Predictions of a model fitted to DFT for real and hypothetical materials.

ML-HSE06 hybrid DFT predicts that NaI3 in Pnma has an electronic permittivity of 4.70.
ML-HSE06 hybrid DFT predicts that Ba2Cu2TlF12 in P-1 has an electronic permittivity of 3.32.
ML-r2SCAN+U and HSE06 gives Mg2ScWO6 in P21/c an electronic permittivity of 4.43.
ML-HSE06 hybrid DFT gives Ba9Sc6Ga2Sb2S3O23 in P4/mmm an electronic permittivity of 4.17.
ML-r2SCAN meta-GGA predicts that Zr4Si9O18 in P1 has an electronic permittivity of 4.65.
ML-r2SCAN and r2SCAN+rVV10 predicts that Ba4TiSbP3 in P42/nmc has an electronic permittivity of 8.6.
ML-r2SCAN meta-GGA predicts that Zr3O3N2 in Cm has an electronic permittivity of 5.48.
ML-r2SCAN meta-GGA predicts that PH7C8O7 in C2/c has an electronic permittivity by r2SCAN of 2.73.
ML-HSE06 hybrid DFT gives Be2NbN3 in Cc an electronic permittivity of 6.84.
ML-r2SCAN meta-GGA gives LaAlO3 in C2/c an electronic permittivity by r2SCAN of 3.42.
ML-r2SCAN meta-GGA gives La2O3 in P-421c an electronic permittivity of 4.33.
ML-r2SCAN meta-GGA gives AmZrO3 in Pnma an electronic permittivity by r2SCAN of 7.41.